Estimates from a network trained on simulations for known or invented materials (not calculations):

Nd2GeB2O8 [Pbcn, #60] was studied in ML-DFT (r2SCAN) (remark: without LO-TO splitting), where its top zone-centre optical mode equals 1150 cm^-1.

Mn2MgN2 [P42/nmc, #137] was studied in ML-DFT (r2SCAN) (remark: without LO-TO splitting), where its top zone-centre optical mode equals 634 cm^-1.

CoSi3 [I41/acd, #142] was studied in ML-DFT (r2SCAN) (remark: without LO-TO splitting), where its top zone-centre optical mode equals 466 cm^-1.

Within ML-r2SCAN+rVV10, GeAsS [C2/m, #12] (remark: without LO-TO splitting) is found to have a top zone-centre optical mode of 381 cm^-1.

ReZrCa2N5 [Pnma, #62] was studied in ML-DFT (r2SCAN) (remark: without LO-TO splitting), where its top zone-centre optical mode equals 968 cm^-1.

CuGd2RbSe4 [Cmcm, #63] was studied in ML-r2SCAN+rVV10 (remark: without LO-TO splitting), where its top zone-centre optical mode equals 207 cm^-1.

TaBiO4 [P-43m, #215] was studied in ML-r2SCAN+rVV10 (remark: without LO-TO splitting), where its top zone-centre optical mode equals 863 cm^-1.

Within ML-B3LYP, UAcCe2O8 [P3221, #154] (remark: without LO-TO splitting) is found to have a top zone-centre optical mode of 636 cm^-1.

Rh4Ru2CoFe2Cr3 [Pmm2, #25] was studied in ML-DFT (r2SCAN) (remark: without LO-TO splitting), where its top zone-centre optical mode equals 273 cm^-1.

HgCa18Sr8O27 [R-3m, #166] was studied in ML-hybrid DFT (HSE06) (remark: without LO-TO splitting), where its top zone-centre optical mode equals 530 cm^-1.

Within ML-r2SCAN+U, ZnCoSrF6 [P-31c, #163] (remark: without LO-TO splitting) is found to have a top zone-centre optical mode of 462 cm^-1.

Within ML-r2SCAN+rVV10, Mg2Cs2Te2Se [C2/m, #12] (remark: without LO-TO splitting) is found to have a top zone-centre optical mode of 327 cm^-1.

Within ML-r2SCAN+rVV10, Al4SbAs3 [P-43m] (remark: without LO-TO splitting) is found to have a top zone-centre optical mode of 388 cm^-1.

Li2B2SeS2O [C2, #5] was studied in ML-DFT (r2SCAN) (remark: without LO-TO splitting), where its top zone-centre optical mode equals 1048 cm^-1.

KCs2GeF6 [I4/mmm, #139] was studied in ML-r2SCAN+U (remark: without LO-TO splitting), where its top zone-centre optical mode equals 514 cm^-1.

Within ML-DFT (r2SCAN), ZrBa14C7N14O9 [Cm, #8] (remark: without LO-TO splitting) is found to have a top zone-centre optical mode of 2192 cm^-1.

SnAuMn [P63mc, #186] was studied in ML-DFT (r2SCAN) (remark: without LO-TO splitting), where its top zone-centre optical mode equals 176 cm^-1.

NiNbFr2S4 [Fddd, #70] was studied in ML-DFT (r2SCAN) (remark: without LO-TO splitting), where its top zone-centre optical mode equals 444 cm^-1.

Ti3PtSr4O12 [P4/mnc, #128] was studied in ML-r2SCANh (remark: without LO-TO splitting), where its top zone-centre optical mode equals 871 cm^-1.

Within ML-DFT (r2SCAN), KLi2BO3 [Pmmn] (remark: without LO-TO splitting) is found to have a top zone-centre optical mode of 1312 cm^-1.

SnSrF6 [R-3, #148] was studied in ML-r2SCAN0 (remark: without LO-TO splitting), where its top zone-centre optical mode equals 614 cm^-1.

LiNaK2S2 [Ibam, #72] was studied in ML-r2SCAN+rVV10 (remark: without LO-TO splitting), where its top zone-centre optical mode equals 350 cm^-1.

AgZn2AlSe4 [I-42m] was studied in ML-r2SCAN+rVV10 (remark: without LO-TO splitting), where its top zone-centre optical mode equals 364 cm^-1.

Within ML-DFT (r2SCAN), ThRb5F9 [Cmc21, #36] (remark: without LO-TO splitting) is found to have a top zone-centre optical mode of 458 cm^-1.